Approximate values: calculated results with some random noise added.

Density functional theory with approximate r²SCAN puts the partitioning energy (bulk In0.25Ga0.75N minus bulk GaN) for the In0.25Ga0.75N/GaN(0001) heterostructure with an interfacial N atom replaced by S (2.85×10¹⁴ per cm²) at -0.3 eV.
Approximate r²SCAN predicts the partitioning energy (bulk In0.5Al0.5As minus bulk InP) for the Bi-for-As or Bi-for-P substitution at the heterointerface of In0.5Al0.5As on (001)-oriented InP (1.43×10¹⁴ per cm²) to be about 0.19 eV.
Approximate HSE puts the partitioning energy (bulk Al0.25Ga0.75As minus bulk GaAs) for Sc in place of Al or Ga at the interface of Al0.25Ga0.75As on GaAs(001) (1.56×10¹⁴ per cm²) at about -0.11 eV.
[approximate r²SCAN] The partitioning energy (bulk Al0.25Ga0.75As minus bulk GaAs) for the Mg-for-Al or Mg-for-Ga substitution at the heterointerface of Al0.25Ga0.75As on (001)-oriented GaAs (1.56×10¹⁴ per cm²) is -0.05 eV.
The value we adopt for the approximate HSE transfer energy from bulk Si to bulk Si0.5Ge0.5 of substitutional Al on Ge or Si sites at the Si0.5Ge0.5/Si(110) interface (1.19×10¹⁴ per cm²) (remark: the alloy is an ordered stand-in) is about -0.38 eV.
For the transfer energy from bulk Si to bulk Ge of antimony occupying Ge or Si lattice sites at the interface of germanium on (001)-oriented silicon (1.69×10¹⁴ per cm²), approximate HSE yields about 0.12 eV.
In the approximate HSE description of Te in place of Ge or Si at the interface of Ge on Si(001) (1.69×10¹⁴ per cm²), the transfer energy from bulk Si to bulk Ge is about 0.09 eV.
The value we adopt for the approximate r²SCAN partitioning energy (bulk In0.25Ga0.75N minus bulk GaN) of Cd in place of Ga or In at the interface of In0.25Ga0.75N on GaN(0001) (2.85×10¹⁴ per cm²) (remark: a nearly equal site gives another shift) is about -0.3 eV.
Using approximate r²SCAN, we find that the partitioning energy (bulk AlN minus bulk GaN) for an interstitial fluorine atom at the interface of AlN grown on (0001)-oriented GaN (2.85×10¹⁴ per cm²) is about -0.3 eV.
Turning to the AlN/GaN(0001) heterostructure with an interfacial N atom replaced by As (2.85×10¹⁴ per cm²), the approximate HSE partitioning energy (bulk AlN minus bulk GaN) amounts to 1.4 eV.
Note that the approximate HSE energy to move the impurity from the Si0.75Ge0.25 interior to the silicon interior for interstitial oxygen at the interface of silicon grown on (001)-oriented Si0.75Ge0.25 (1.66×10¹⁴ per cm²) (remark: the alloy is an ordered stand-in; a nearly equal site gives another shift) is about 0.0 eV.
In approximate r²SCAN, the partitioning energy (bulk Al0.25Ga0.75N minus bulk GaN) associated with the Ge-for-Al or Ge-for-Ga substitution at the heterointerface of Al0.25Ga0.75N on (0001)-oriented GaN (2.85×10¹⁴ per cm²) is about 0.02 eV.
If approximate HSE is used for substitutional Te on Ge or Si sites at the Si0.5Ge0.5/Si(110) interface (1.19×10¹⁴ per cm²) (remark: the alloy is an ordered stand-in), the resulting transfer energy from bulk Si to bulk Si0.5Ge0.5 is -0.03 eV.
Checked the approximate r²SCAN transfer energy from bulk Ge to bulk GaAs for the oxygen interstitial defect at the interface formed by GaAs on the (110) face of germanium (1.46×10¹⁴ per cm²) and got 0.58 eV.
With exchange and correlation described by approximate r²SCAN, the partitioning energy (bulk Al0.5Ga0.5As minus bulk GaAs) for the Al0.5Ga0.5As/GaAs(001) heterostructure with an interfacial As atom replaced by S (1.56×10¹⁴ per cm²) is about -0.2 eV.
